Calculated results with some random noise added

Br migration by the interstitial mechanism in BN (P63/mmc) (hexagonal, charge -1) was studied in approximate r2SCAN, where its 2D migration barrier in the (0 0 1) plane equals 0.23 eV.

The (Si_In + Ge_In) complex in bixbyite indium oxide was studied in approximate HSE06, where its Eb (> 0 is attractive) for Fermi energy at the conduction band edge equals 0.09 eV.

Diffusion of interstitial chlorine in garnet YAG (q = -1) was studied in approximate r2SCAN (remark: In r2SCAN a form with the displaced host atom further from the guest, or the host further rearranged, lies up to 0.7 eV below the lowest compact form), where its ΔEm ([1 -1 1] direction) equals 1.14 eV.

Within approximate HSE06, Ba on Hf's site next to Mg on Hf's site in monoclinic HfO2 (P21/c) (remark: the host may rearrange around Ba_Hf–Mg_Hf(0); the host may rearrange around Ba_Hf–Mg_Hf(-2)) is found to have a (-2/0) CTL above the VBM of 1.07 eV.

Within approximate HSE06, the (Si_Ga + Si_Ga) complex in CuAu-type In0.5Ga0.5As (ordered alloy) (remark: Si_Ga–Si_Ga(+2) can rearrange into a lower defect) is found to have an Eb (> 0 is attractive) for Si_Ga (q = +1) + Si_Ga (q = +1) ⇌ (Si_Ga-Si_Ga) (q = +2) of -0.08 eV.

The (Ga_Sn + Ga_Sn) complex in tetragonal tin monoxide was studied in approximate HSE06, where its Eb (> 0 is attractive) for Ga_Sn (q = -1) + Ga_Sn (q = -1) ⇌ (Ga_Sn-Ga_Sn) (q = -2) equals 0.15 eV.

Ge on Si's site next to Zn on Si's site in diamond cubic Si (Fd-3m) was studied in approximate HSE06, where its Eb (> 0 is attractive) for neutral defects equals -0.04 eV.

Within approximate HSE06, Y on Al's site next to Zr on Al's site in α-Al2O3 (R-3c) is found to have an Eb (> 0 is attractive) for Y_Al (q = 0) + Zr_Al (q = -1) ⇌ (Y_Al-Zr_Al) (q = -1) of 1 eV.